Approximate values from a learned model.

With ML-HSE06, we obtain for MgCo₃O₄ in No. 47 a predicted band gap in the presence of spin-orbit coupling of 3.61 eV.